Within ML-DFT (r2SCAN), Au₃MnY₁₂ [P4/mmm] is found to have a volume of 28.2 Å3/atom.
Zr2Ga2Sb2P [P2/m] was studied in ML-r2SCAN+rVV10, where its cohesive energy per atom equals 4.53 eV per atom.